ML-r2SCAN+rVV10 with HSE06 band edges gives indium monoselenide monolayer on a tungsten(100) electrode (remark: this method failed a lab check) a Schottky barrier Φ$_n$ of 1.06 eV.
ML-r2SCAN+rVV10 with HSE06 band edges gives zirconium nitride chloride monolayer on a CuZn(110) electrode (remark: this method failed a lab check) a Schottky barrier Φ$_n$ of 0.26 eV.
ML-r2SCAN+rVV10 with HSE06 band edges predicts that bismuth oxychloride monolayer on a 1T-TaS$_2$ electrode (remark: this method failed a lab check) has a Schottky barrier Φ$_n$ of 0.62 eV.
ML-r2SCAN+rVV10 with HSE06 band edges predicts that monolayer h-BN on Ru(0001) (remark: this method failed a lab check) has a Schottky barrier Φ$_n$ of 2.88 eV.
ML-r2SCAN+rVV10 with HSE06 band edges gives gallium selenide monolayer on a palladium(110) electrode (remark: this method failed a lab check) a Schottky barrier Φ$_n$ of 1.19 eV.
ML-r2SCAN+rVV10 with HSE06 band edges gives monolayer WSi2N4 on Sb(0001) (remark: this method failed a lab check) a Schottky barrier Φ$_n$ of 1.22 eV.
ML-r2SCAN+rVV10 with HSE06 band edges predicts that platinum ditelluride monolayer on a nickel monoaluminide (110) electrode (remark: this method failed a lab check) has a Schottky barrier Φ$_n$ of 0.86 eV.
ML-r2SCAN+rVV10 with HSE06 band edges gives platinum disulfide monolayer on a ruthenium(10$\bar{1}$1) electrode (remark: this method failed a lab check) a Schottky barrier Φ$_n$ of 1.42 eV.
ML-r2SCAN+rVV10 with HSE06 band edges gives monolayer GeS on Sn(101) (remark: this method failed a lab check) a Schottky barrier Φ$_n$ of 1.02 eV.
ML-r2SCAN+rVV10 with HSE06 band edges gives monolayer BiOCl on Fe(110) (remark: this method failed a lab check) a Schottky barrier Φ$_n$ of -0.40 eV.
ML-r2SCAN+rVV10 with HSE06 band edges gives bismuth oxyiodide monolayer on a hafnium(0001) electrode (remark: this method failed a lab check) a Schottky barrier Φ$_n$ of -0.71 eV.
ML-r2SCAN+rVV10 with HSE06 band edges predicts that WSSe monolayer (S side down) on a copper(110) electrode (remark: this method failed a lab check) has a Schottky barrier Φ$_n$ of 0.42 eV.
ML-r2SCAN+rVV10 with HSE06 band edges predicts that zirconium nitride chloride monolayer on a silver(111) electrode (remark: this method failed a lab check) has a Schottky barrier Φ$_n$ of 0.12 eV.
ML-r2SCAN+rVV10 with HSE06 band edges gives zirconium triselenide monolayer on a tantalum disulfide electrode (remark: this method failed a lab check) a Schottky barrier Φ$_n$ of 1.10 eV.
ML-r2SCAN+rVV10 with HSE06 band edges gives monolayer WSi2N4 on Co(10-10) (remark: this method failed a lab check) a Schottky barrier Φ$_n$ of 0.54 eV.
ML-r2SCAN+rVV10 with HSE06 band edges predicts that zirconium nitride chloride monolayer on a Td-WTe$_2$ electrode (remark: this method failed a lab check) has a Schottky barrier Φ$_n$ of 0.21 eV.